# Learned estimates of DFT results for known or invented materials

ML-r²SCAN+rVV10 predicts that amorphous Sb–Te (77 at.% Sb and 23 at.% Te) (remark: a learned potential made the glass) has a formation energy E_f of 0.08 eV atom⁻¹.
ML-r²SCAN+rVV10 gives amorphous Si–Te–Se (14 at.% Si, 60 at.% Te and 26 at.% Se) (remark: a learned potential made the glass) a formation energy E_f of -0.05 eV atom⁻¹.
ML-r²SCAN+rVV10 gives amorphous TeNbZrOx (Te:Nb:Zr = 66:29:5) (remark: a learned potential made the glass) a formation energy E_f of -1.78 eV atom⁻¹.
ML-r²SCAN+rVV10 gives amorphous Zr–Te–Se (34 at.% Zr, 23 at.% Te and 43 at.% Se) (remark: a learned potential made the glass) a formation energy E_f of -1.00 eV atom⁻¹.
ML-r²SCAN+rVV10 gives amorphous Hf-Lu-O-N (cation ratio Hf:Lu = 68:32, N/(N+O) = 0.44) (remark: a learned potential made the glass) a formation energy E_f of -2.83 eV atom⁻¹.
ML-r²SCAN+rVV10 predicts that amorphous B at 2.771 g/cm³ (remark: a learned potential made the glass) has a formation energy E_f of 0.25 eV atom⁻¹.
ML-DFT (r2SCAN) gives amorphous Ca–Cu (71 at.% Ca and 29 at.% Cu) (remark: a learned potential made the glass) a formation energy E_f of 0.02 eV atom⁻¹.
ML-r²SCAN+rVV10 predicts that amorphous Hf55Sc45 oxide (remark: a learned potential made the glass) has a formation energy E_f of -3.77 eV atom⁻¹.
ML-r²SCAN+rVV10 predicts that amorphous Ga–Sb–Se (21 at.% Ga, 17 at.% Sb and 62 at.% Se) (remark: a learned potential made the glass) has a formation energy E_f of -0.40 eV atom⁻¹.
ML-r²SCAN+rVV10 predicts that amorphous SiCN (atomic ratio Si:C:N = 53:16:31, density 2.881 g/cm³) (remark: a learned potential made the glass) has a formation energy E_f of -0.45 eV atom⁻¹.
ML-r²SCAN+rVV10 gives amorphous ZrNbSrOx (Zr:Nb:Sr = 49:26:25) (remark: a learned potential made the glass) a formation energy E_f of -3.39 eV atom⁻¹.
ML-r²SCAN+rVV10 predicts that amorphous ZrLaGeOx (Zr:La:Ge = 49:43:8) (remark: a learned potential made the glass) has a formation energy E_f of -3.58 eV atom⁻¹.
ML-r²SCAN+rVV10 predicts that amorphous Bi–Nb–Se (32 at.% Bi, 19 at.% Nb and 49 at.% Se) (remark: a learned potential made the glass) has a formation energy E_f of -0.40 eV atom⁻¹.
ML-r²SCAN+rVV10 gives amorphous ZrLaOx (Zr:La = 77:23) (remark: a learned potential made the glass) a formation energy E_f of -3.71 eV atom⁻¹.
ML-r²SCAN+rVV10 gives amorphous LaSiOx (La:Si = 54:46) (remark: a learned potential made the glass) a formation energy E_f of -3.47 eV atom⁻¹.
ML-r²SCAN+rVV10 predicts that amorphous HfTaZrOx (Hf:Ta:Zr = 36:35:29) (remark: a learned potential made the glass) has a formation energy E_f of -3.45 eV atom⁻¹.
ML-r²SCAN+rVV10 gives amorphous Co–Si–C–H (9 at.% Co, 66 at.% Si, 14 at.% C and 11 at.% H, density 1.817 g/cm³) (remark: a learned potential made the glass) a formation energy E_f of 0.27 eV atom⁻¹.
ML-r²SCAN+rVV10 gives amorphous Ca64Zn31B5 oxide (remark: a learned potential made the glass) a formation energy E_f of -2.58 eV atom⁻¹.
ML-r²SCAN+rVV10 gives amorphous W–Zr (84 at.% W and 16 at.% Zr, density 2.199 g/cm³) (remark: a learned potential made the glass) a formation energy E_f of 0.52 eV atom⁻¹.
ML-r²SCAN+rVV10 predicts that amorphous Si64Y24Hf12 oxide (remark: a learned potential made the glass) has a formation energy E_f of -3.26 eV atom⁻¹.
ML-r²SCAN+rVV10 gives amorphous Ag–Ta–Te (24 at.% Ag, 20 at.% Ta and 56 at.% Te) (remark: a learned potential made the glass) a formation energy E_f of -0.09 eV atom⁻¹.
ML-r²SCAN+rVV10 gives amorphous In–Si (56 at.% In and 44 at.% Si) (remark: a learned potential made the glass) a formation energy E_f of 0.16 eV atom⁻¹.
ML-r²SCAN+rVV10 gives amorphous As28Si14Sb7Ge51 (remark: a learned potential made the glass) a formation energy E_f of 0.10 eV atom⁻¹.
ML-r²SCAN+rVV10 predicts that amorphous C:H (3 at.% H, density 2.338 g/cm³) (remark: a learned potential made the glass) has a formation energy E_f of 0.57 eV atom⁻¹.
ML-r²SCAN+rVV10 predicts that amorphous Si–P–C–N (10 at.% Si, 29 at.% P, 17 at.% C and 44 at.% N, density 2.542 g/cm³) (remark: a learned potential made the glass) has a formation energy E_f of -0.50 eV atom⁻¹.
ML-r²SCAN+rVV10 gives amorphous AlNbTiHfOx (Al:Nb:Ti:Hf = 62:18:11:9) (remark: a learned potential made the glass) a formation energy E_f of -3.21 eV atom⁻¹.
ML-r²SCAN+rVV10 predicts that amorphous La-Al-Si-O-N (cation ratio La:Al:Si = 62:28:10, N/(N+O) = 0.19) (remark: a learned potential made the glass) has a formation energy E_f of -3.12 eV atom⁻¹.
ML-DFT (r2SCAN) predicts that amorphous Zr–Ti–C (55 at.% Zr, 23 at.% Ti and 22 at.% C) (remark: a learned potential made the glass) has a formation energy E_f of -0.24 eV atom⁻¹.
ML-r²SCAN+rVV10 gives amorphous BiTiOx (Bi:Ti = 52:48) (remark: a learned potential made the glass) a formation energy E_f of -2.40 eV atom⁻¹.
ML-r²SCAN+rVV10 gives amorphous Bi33Nb31Zr22Y14 oxide (remark: a learned potential made the glass) a formation energy E_f of -2.77 eV atom⁻¹.
ML-r²SCAN+rVV10 predicts that amorphous AlGeSiOx (Al:Ge:Si = 60:21:19) (remark: a learned potential made the glass) has a formation energy E_f of -2.79 eV atom⁻¹.
ML-DFT (r2SCAN) predicts that amorphous Cu–Ge (81 at.% Cu and 19 at.% Ge) (remark: a learned potential made the glass) has a formation energy E_f of 0.09 eV atom⁻¹.